The following values are all machine-learning estimates of the named functional's results, rather than calculations or measurements. Some random noise has been added.

Next is the nearest-neighbour configuration of one gold atom adsorbed on the sheet and an adsorbed nickel atom in WS<sub>2</sub> monolayer, where ML-HSE06 puts the binding energy (energy released when two neutral defects form a neutral pair) at 2.6 eV.
In ML-HSE06, the capture energy (drop in energy on adding one neutral interstitial to the neutral cluster) associated with the Ta_i defect bound to the dopant-decorated vacancy Be4V in diamond cubic Si (Fd-3m, #227) is about 2.78 eV.
For a single manganese interstitial at an interface site in the Sc<sub>3</sub>RuC<sub>4</sub> (relaxed from COD 4302610)/Si(110) stack (remark: an idealized interface), the ML-r²SCAN dopant segregation energy (positive if the dopant prefers the semiconductor interior to every interface site) is -2.0 eV.
Applied to As on Si's site next to interstitial Pd in zinc-blende SiGe (F-43m, an ordered alloy), ML-HSE06 gives the binding energy E_b (energy released on pairing) for neutral pair from neutral constituents as about 0.2 eV.
For a single nitrogen atom replacing Ge at the interface that Ge(111) forms with PtGe<sub>2</sub> (remark: an idealized interface), ML-r²SCAN gives the dopant segregation energy (positive if the dopant prefers the semiconductor interior to every interface site) as about -1.55 eV.
The interfacial work of separation for Sr(111) bonded to TaN-terminated ε-Fe2N-type Ta<sub>2</sub>N(-12-11) with a sheet density of 1.3e15 oxygen atoms per cm² in between (remark: not checked against measurements), according to ML-r²SCAN, is 1.55 J/m2.
